ML-r²SCAN gives Tm2Ni12As7 (space group P1, #1) an average sound velocity of 2.77 km/s. ML-r²SCAN gives ordered BiGa2.5Al0.5 (space group P-1, #2) an average sound velocity of 1.85 km/s. ML-r²SCAN predicts that Ag2Sc2TiSe6 (space group P-31m) has an average sound velocity of 2.14 km/s. ML-r²SCAN predicts that DyMn2Si2 (space group I4/mmm, #139) has an average sound velocity of 3.84 km/s. ML-r2SCAN+rVV10 predicts that BeSc2Te4 (space group P-42m, #111) has an average sound velocity of 2.37 km/s. ML-r²SCAN gives Ca7Mg2AlPd4 (space group C2/m, #12) an average sound velocity of 2.40 km/s. ML-r²SCAN predicts that K2Cu2US4 (space group C2/m, #12) has an average sound velocity of 2.47 km/s. ML-r²SCAN gives Sc2ZrAg (space group P4/mmm, #123) an average sound velocity of 2.82 km/s. ML-r²SCAN gives Sr4CaY3Al9In3 (space group Imm2, #44) an average sound velocity of 3.29 km/s. ML-r²SCAN predicts that RhTa2B6 (space group P6/mmm, #191) has an average sound velocity of 4.58 km/s. ML-r²SCAN gives LaNiAg (space group C2/m) an average sound velocity of 1.80 km/s. ML-r2SCAN+rVV10 gives SbB3O6 (space group P212121) an average sound velocity of 2.86 km/s. ML-r2SCAN+rVV10 gives Na4PuMgI9 (space group P63/mmc) an average sound velocity of 1.40 km/s. ML-r²SCAN predicts that Zr4CuNi4Pd3 (space group C2/m, #12) has an average sound velocity of 2.79 km/s. ML-r²SCAN gives tetraarsenic triselenide (As4Se3) (space group Pnma, #62) an average sound velocity of 1.37 km/s. ML-r²SCAN predicts that Rh2CrGa (space group Fm-3m, #225) has an average sound velocity of 2.71 km/s. ML-r²SCAN gives NiPtGa (space group C2/m, #12) an average sound velocity of 2.39 km/s. ML-r²SCAN gives BaGa2Sb2 (space group I4/mmm, #139) an average sound velocity of 2.00 km/s. ML-r²SCAN predicts that PdGeO4 (space group I41md, #109) has an average sound velocity of 4.45 km/s. ML-r²SCAN gives Ni4Nb4O11 (space group P4/mmm, #123) an average sound velocity of 3.75 km/s. ML-r²SCAN predicts that Ti9Ag3Ru6Au2 (space group I-4m2) has an average sound velocity of 3.04 km/s. ML-r²SCAN gives ErRhAuIn (space group F-43m, #216) an average sound velocity of 1.72 km/s. ML-r²SCAN predicts that NbGa3Ni3Ru3W2 (space group F-43m, #216) has an average sound velocity of 2.82 km/s. ML-r²SCAN predicts that Cd2GaAg5Se2S4 (space group Imm2, #44) has an average sound velocity of 1.69 km/s. ML-r²SCAN gives Pb5(AsO4)3Br (space group P63/m) an average sound velocity of 2.05 km/s. ML-r²SCAN gives Ca2VNi3Ge4 (space group P-4m2, #115) an average sound velocity of 3.10 km/s. ML-r²SCAN gives Ca3Ag4Ga2 (space group C2/m, #12) an average sound velocity of 2.10 km/s. ML-r²SCAN gives Ti9Mn3Tc4Ru8 (space group I-4, #82) an average sound velocity of 3.87 km/s. ML-r²SCAN gives Y2MnAlN (space group P4/mmm, #123) an average sound velocity of 4.13 km/s. ML-r²SCAN gives Ca4YSi5 (space group P4/mmm) an average sound velocity of 4.26 km/s. ML-r2SCAN+U predicts that TiV3Te2(PH4)6 (space group P1) has an average sound velocity of 2.14 km/s. ML-r²SCAN gives Y2MgP2S6 (space group C2/c, #15) an average sound velocity of 3.05 km/s.